# ML estimates for known or invented materials (not first-principles results)

compound; space group; theory; remark; result
Pd(111)/B-terminated aluminium diboride-type ZrB₂(0001) interface; -; ML-r²SCAN+rVV10; this method failed a lab check; W_sep 4.7 J/m2
Ti electrode on a-HfSiO₄; -; ML-r2SCAN; a learned potential made the glass; unrelaxed work of separation 3.3 J/m2
orthorhombic Pr₆SrBa₅; Immm; ML-r2SCAN; -; free-carrier plasma frequency 1.8 eV
BaPd4Bi2; I4/mcm; ML-r2SCAN; -; shear modulus of elasticity 23 GPa